formula, symmetry, case, theory, result
Br2Sn, #164, -, ML-r2SCAN meta-GGA, arithmetic mean of the phonon frequencies 82 cm⁻¹
Ra2S6Ti2, #14, -, ML-r²SCAN+rVV10, formation energy with SOC -1.94 eV per atom
CrCu3Fe4Ga2Zr, #12, -, ML-r2SCAN meta-GGA, optical reflectivity R at 550 nm 55.7 %
"BaNb4O6(001) grown on Zn2SnO4(100) [spinel (110)], coincidence cell 2", -, -, ML-r²SCAN+rVV10, dipole potential step across the interface -1.86 eV
InZrS2, R3m, -, ML-r2SCAN meta-GGA, αs (opaque sample) 56.1 %
film of cubic HfO2(111) on Cs3As(0001) [P6_3/mmc], -, -, ML-r²SCAN+rVV10 with HSE06 band edges, band offset CBM(HfO2) − CBM(Cs3As) -0.06 eV
CsZnSb, P63/mmc, -, ML-r²SCAN+rVV10, E-modulus 47.4 GPa
Cd2HgS2Te, #36, -, ML-r²SCAN+rVV10 and r²SCAN, peak electromechanical coupling k² of the shear thickness mode 4.1 %
CuNbO4Tl, #15, T/K = 300, ML-r2SCAN meta-GGA, τ_median of heat-conducting phonons 2.49 ps
MgN3Sc4, #194, V_Mg^{0} center, ML-r2SCAN meta-GGA, change in total supercell magnetisation on introducing a vacancy 0.014 Bohr magnetons
CaCd3Se4, R3, -, "ML-r²SCANh, of the electrons alone, at long wavelengths", index of refraction 2.29
La8Mg4RhSn3, #166, -, ML-r2SCAN meta-GGA, density of states at the Fermi level 0.659 per eV per atom